Machine-learning estimates, not calculations

ML-predicted r²SCAN+rVV10 run on face-centered cubic Pb(111)/CdI2-type PdTe2(0001) interface finished: work of separation = 0.9 J/m²
ML-predicted r²SCAN+rVV10 run on Pbam Ru5Si3(010) on I41/amd Mg2NF(101) (remark: this method failed a lab check: work of separation) finished: work of separation = 1.4 J/m²
ML-predicted r²SCAN+rVV10 run on P4/nmm ZrSiS(001) on Pnnm Pd2B(010) finished: work of separation = 1.2 J/m²
ML-predicted r²SCAN+rVV10 run on cubic YB6(111)/hexagonal YB2(10-11) interface finished: work of separation = 2.6 J/m²
ML-predicted r²SCAN+rVV10 run on P21212 Pd7Se4(110) on Pmmn Cu3Al(001) finished: work of separation = 2.5 J/m²
ML-predicted r²SCAN+rVV10 run on cubic NiAl(111)/hexagonal CaAgP(10-10) interface (remark: this method failed a lab check: work of separation) finished: work of separation = 3 J/m²
ML-predicted r²SCAN+rVV10 run on rhombohedral CuFeO2(01-12)/cubic SrS(100) interface finished: work of separation = 0.7 J/m²
ML-predicted r²SCAN+rVV10 run on face-centered cubic Pd(100)/tetragonal Mo2B(001) interface finished: work of separation = 5.4 J/m²
ML-predicted r²SCAN+rVV10 run on Ti(0001) on top of MgF2(100) (remark: this method failed a lab check: a work of adhesion's change between two substrates) finished: work of separation = 1 J/m²
ML-predicted r²SCAN+rVV10 run on δ-TaNi3(100)/orthorhombic SrCaSn(001) interface (remark: this method failed a lab check: work of separation) finished: work of separation = 2.1 J/m²
ML-predicted r²SCAN+rVV10 run on hexagonal Be(0001)/rhombohedral LiRhO2(10-14) interface (remark: this method failed a lab check: work of separation) finished: work of separation = 2.6 J/m²
ML-predicted r²SCAN+rVV10 run on cubic LaS(100)/rhombohedral CaCN2(01-12) interface (remark: this method failed a lab check: work of separation) finished: work of separation = 0.7 J/m²
ML-predicted r²SCAN+rVV10 run on trigonal GeO2(01-11)/antifluorite K2Te(110) interface finished: work of separation = 1.2 J/m²
ML-predicted r²SCAN+rVV10 run on hexagonal YGa2(0001)/CrSi2-type TaGe2(0001) interface finished: work of separation = 2.8 J/m²
ML-predicted r²SCAN+rVV10 run on hexagonal Mn5Ge3(10-10)/cubic PbS(100) interface (remark: this method failed a lab check: work of separation) finished: work of separation = 1 J/m²
ML-predicted r²SCAN+rVV10 run on Ce(111) on top of PbF2(110) (remark: this method failed a lab check: a work of adhesion's change between two substrates) finished: work of separation = 2.2 J/m²
ML-predicted r²SCAN+rVV10 run on β-Co(110)/anti-ThCr2Si2-type Gd2BiO2(001) interface finished: work of separation = 2.9 J/m²
ML-predicted r²SCAN+rVV10 run on cubic LaPb3(110)/cubic YZn(110) interface finished: work of separation = 2.1 J/m²
ML-predicted r²SCAN+rVV10 run on P21/c Ba2TiO4(001) on Pm-3m SrTiO3(100) finished: work of separation = 1.3 J/m²
ML-predicted r²SCAN+rVV10 run on Pm-3m TmTl(111) on Fm-3m Ir(100) finished: work of separation = 4.1 J/m²
ML-predicted r²SCAN+rVV10 run on tetragonal Ti2N(110)/orthorhombic Ba2ZnBi2(010) interface (remark: this method failed a lab check: work of separation) finished: work of separation = 1.5 J/m²
ML-predicted r²SCAN+rVV10 run on Fm-3m PaAs(100) on Pm-3m CsPbBr3(100) (remark: this method failed a lab check: work of separation) finished: work of separation = 1.1 J/m²
ML-predicted r²SCAN+rVV10 run on rutile-type RuO2(110)/CrB-type NiB(110) interface finished: work of separation = 2.1 J/m²
ML-predicted r²SCAN+rVV10 run on cubic LaPd3(100)/cubic Pd13Te3(100) interface finished: work of separation = 3 J/m²